Estimates, from a fitted model

Columns: ML-estimated melting temperature [kelvin]; ML-estimated Debye temperature [K]; ML-estimated Young's modulus [GPa]
CuMn3W2 is 1700 366 250
IrO3Si is 1600 411 160
YbMg is 960 195 41
Tl2Mg(CuO3)2 is 1200 316 120
BaTa4O11 is 1900 304 110
Br4In is 430 115 14
Sn0.24Ca0.76S is 1800 352 90
SrSn2I5Br is 650 121 21
Sr2AsI is 1700 203 46
NaSmCl4 (No. 88) is 860 212 29
Ti2AlC0.39N0.61 is 2300 730 290
LuO2 (No. 227) is 2400 399 210
RbSr2Cd2P3 is 1300 250 62
ISe is 390 116 16
ZnTeWO6 is 1100 305 90
CdSn is 460 132 24